Rough figures, taken from calculations and perturbed at random.

The unrelaxed work of separation that approximate r²SCAN assigns to a crystalline TaC gate on HfO2, with 7 O/nm² at the interface (remark: a learned potential made the glass) is 2.80 J/m².
The approximate r²SCAN functional places the partition energy (inside Ge less inside Si) for substitutional C on Ge or Si sites at the Ge/Si(110) interface (sheet concentration of 1.59×10¹⁴ atoms/cm²) at 0.20 eV.
The value we adopt for the approximate r2SCAN (VASP, unrelaxed) segregation energy from the bulk of As for Si in the film (site 8, with 9 Ti as neighbours) at a contact of amorphous Ti0.62(Si,Ge)0.38 on Si0.5Ge0.5, sample 2 is about -1.49 eV.
In the case of As on a lattice site adjacent to N on a lattice site in germanium-I, the binding energy (positive if they attract) (between neutral defects) from approximate HSE06 is 1.28 eV.
What does approximate HSE06 give for the binding energy (positive if they attract) (Fermi level at the conduction band's bottom) of Al replacing Si adjacent to Ge replacing Si in alpha-quartz silicon dioxide (P3_221, No. 154)? about -0.21 eV.
